Output of a DFT surrogate for real and hypothetical materials (not calculations).

When the (112) surface plane of orthorhombic Sc2WN4 [Pnma] is calculated with ML-DFT-r2SCAN, the E_vac − E_VBM is 5.15 eV.
We ran ML-DFT-r2SCAN on the (001) surface of CuFe3As2Se2 [P-4m2] and found that its E_vac − E_VBM is 5.26 eV.
When the (110) surface plane of cubic BaMg4Te5 [P2_13] is calculated with ML-DFT-r2SCAN, the E_vac − E_VBM is 5.40 eV.
When the (100) surface plane of tetragonal KCuMgSiS4 [I-4] is calculated with ML-r2SCAN+rVV10, the E_vac − E_VBM is 5.15 eV.
We ran ML-DFT-r2SCAN on the (210) surface of Ca2As7I [P213] and found that its E_vac − E_VBM is 4.95 eV.
We ran ML-DFT-r2SCAN on the (001) surface of Sn3P4 [I-42m] and found that its E_vac − E_VBM is 5.35 eV.
When the (100) surface plane of orthorhombic SrPaO3 [Pnma] is calculated with ML-DFT-r2SCAN, the E_vac − E_VBM is 2.59 eV.
We ran ML-DFT-r2SCAN on the (20-3) surface plane of monoclinic LiAl2PS2 [Cm] and found that its E_vac − E_VBM is 5.91 eV.
When the (100) surface of AuLaSe2 [Pnma] is calculated with ML-r2SCAN+rVV10, the E_vac − E_VBM is 5.65 eV.
When the (103) surface plane of tetragonal Ba8AuSb5 [I-4] is calculated with ML-r2SCAN+rVV10, the E_vac − E_VBM is 2.88 eV.
We ran ML-r2SCAN+rVV10 on the (111) surface plane of triclinic SbSe2H6 [P-1] and found that its E_vac − E_VBM is 5.58 eV.
When the (010) surface of C13H18O2S5 [C2/c] is calculated with ML-DFT-r2SCAN, the E_vac − E_VBM is 4.69 eV.